Rough figures, taken from calculations and perturbed at random.

Approximate HSE | the F–H complex (F_{O}–H_{i}) in sinoite (Si2N2O) (remark: the host may rearrange around F_O–H_i(0)) | transition level above valence band (+2/0) | 2.23 eV
The transition level above valence band (+4/+2) obtained with approximate r²SCAN for C on O's site next to W on Hf's site in monoclinic HfO2 (P21/c) (remark: the host may rearrange around C_O–W_Hf(+4); C_O–W_Hf can rearrange into a lower defect) is 1.70 eV.
When the Be–C complex (Be_{Al}–C_{N}) in AlN is treated with approximate HSE, the transition level above valence band (0/-1) is about 1.44 eV.
Checked the approximate HSE transition level above valence band (+1/-1) for the Ba–H complex (Ba_{Hf}–H_{i}) in baddeleyite-type HfO2 (remark: the host may rearrange around Ba_Hf–H_i(+1)) and got 1.64 eV.
In this work, the transition level above valence band (+3/+2) for the N–F complex (N_{O}–F_{i}) in monoclinic HfO2 (remark: N_O–F_i(+3) can rearrange into a lower defect; the host may rearrange around N_O–F_i(+3); N_O–F_i(+2) can rearrange into a lower defect; the host may rearrange around N_O–F_i(+2); N_O–F_i can rearrange into a lower defect) at the approximate r²SCAN level is 0.87 eV.
The approximate HSE functional places the transition level above valence band (0/-1) for the Hf–Si complex (Hf_{Si}–Si_{N}) in β-Si3N4 at about 3.8 eV.
For a Ti dopant on a Hf site (Ti_{Hf}) in zircon-type HfSiO4, the transition level above valence band (0/-1) expected from approximate HSE is 4.1 eV.
Q: What is the approximate r²SCAN transition level above valence band (0/-1) for vanadium (V, which isn't a vacancy) on Si's site in 4H-SiC (P63mc)? A: about 1.95 eV.
The approximate r²SCAN result for the transition level above valence band (-1/-2) of the As–Cu complex (As_{Ga}–Cu_{Ga}) in GaAs (remark: at or just beyond a band edge in HSE06) is about 1.7 eV.
In the approximate HSE description of the Cd–Cd complex (Cd_{In}–Cd_{In}) in InP, the transition level above valence band (-1/-2) is about 0.1 eV.
In this work, the transition level above valence band (+4/+2) for the In–S complex (In_{Ga}–S_{O}) in monoclinic Ga2O3 (remark: In_Ga–S_O(+4) may not be converged) at the approximate r²SCAN level is about 0.05 eV.
For reference, the approximate PBE0 transition level above valence band (+1/0) for the O–F complex (O_{F}–F_{i}) in fluorite CaF2 (remark: O_F–F_i(+1) has rearranged away from the named sites) is 2.31 eV.
With the approximate HSE functional, the transition level above valence band (+2/+1) for the N–Sr complex (N_{O}–Sr_{Hf}) in polar orthorhombic HfO2 (Pca21) works out to 1.68 eV.
The approximate r²SCAN prediction for the transition level above valence band (+1/0) of the Be–Ga complex (Be_{Si}–Ga_{Si}) in 4H-SiC (remark: Be_Si–Ga_Si(+1) may not be converged; at or just beyond a band edge in HSE06) is 0.00 eV.
Our approximate r²SCAN estimate of the transition level above valence band (0/-1) for the Se–vacancy complex (Se_{S}–V_{Mo}) in molybdenite (MoS2) (P63/mmc) is -0.4 eV.
Based on approximate PBE0, the transition level above valence band (+2/+1) for the Lu–Mg complex (Lu_{Hf}–Mg_{Hf}) in baddeleyite-type HfO2 (remark: the host may rearrange around Lu_Hf–Mg_Hf(+2); the host may rearrange around Lu_Hf–Mg_Hf(+1)) is estimated at 0.7 eV.
